{"formula": "VMoB3", "sg": "Cmcm", "xc": "ML-r2SCAN meta-GGA", "CIELAB lightness": 81.5}
{"formula": "Bi4Cu4La3O2", "sg": "No. 197", "xc": "ML-r2SCAN meta-GGA", "CIELAB lightness": 74.4}
{"formula": "CdAu5Si", "sg": "No. 63", "xc": "ML-r2SCAN meta-GGA", "CIELAB lightness": 85.5}
{"formula": "RhMnB", "sg": "No. 189", "xc": "ML-r2SCAN meta-GGA", "CIELAB lightness": 77.8}
{"formula": "AlAgRuZr", "sg": "No. 216", "xc": "ML-r2SCAN meta-GGA", "CIELAB lightness": 74.1}
{"formula": "Sn2P", "sg": "No. 63", "xc": "ML-r2SCAN+rVV10", "CIELAB lightness": 89.5}
{"formula": "Ca21Al2Si28Ni27", "sg": "No. 12", "xc": "ML-r2SCAN meta-GGA", "CIELAB lightness": 74.8}
{"formula": "AuTiAlPd", "sg": "No. 160", "xc": "ML-r2SCAN meta-GGA", "CIELAB lightness": 74.3}
{"formula": "Mn5Ge2", "sg": "No. 166", "xc": "ML-r2SCAN meta-GGA", "CIELAB lightness": 73.8}
{"formula": "Ga2Mg3Y2Sr7", "sg": "No. 164", "xc": "ML-r2SCAN meta-GGA", "CIELAB lightness": 78.6}
{"formula": "PbBi3S6", "sg": "Cmc21", "xc": "ML-r2SCAN+rVV10", "CIELAB lightness": 69.5}
{"formula": "Au2NiIn4Zn4Sc11", "sg": "No. 1", "xc": "ML-r2SCAN meta-GGA", "CIELAB lightness": 75.0}